Estimates, from a fitted model

For each compound: ML-estimated highest zone-centre phonon frequency [cm^-1]; ML-estimated thermal conductivity κ [W/(m K)]; ML-estimated volume per atom [Å^3]; ML-estimated formation enthalpy [eV/atom]
Ba4HfTi3O12 (barium hafnium titanium oxide): 710, 2.71, 13.30, -3.50
NiCa2TeO6: 740, 2.93, 11.52, -2.27
Ba3P3Pt2: 380, 1.64, 25.4, -1.15
LaMn2P2 [I4/mmm]: 330, 3.47, 18.20, -1.04
SrTeS4: 400, 1.02, 25.9, -0.81
Al-Au-Cs compound Al2AuCs: 320, 12.3, 28.2, -0.32
Sn0.6Pb0.4S2 (tin lead sulfide): 350, 1.84, 23.2, -0.45
KH4BrO2: 3100, 1.35, 14.22, -1.25
CFP: 1700, 4.13, 17.78, -0.48
NiPtO3 (nickel platinum oxide): 650, 12.6, 10.34, -0.90
Co0.096Yb0.0978Sc0.8802Lu0.926O3: 710, 2.97, 12.05, -3.80
Ba7Fe4S13 (barium iron sulfide): 370, 1.17, 26.7, -1.71
YTeBr: 200, 2.17, 34.1, -1.83
MoFeAsO7: 1000, 3.11, 13.71, -1.69
CuCa3Si2O8: 1000, 3.18, 12.65, -3.00
Rb2NaSc0.96Ti0.04F6: 510, 1.86, 16.02, -3.59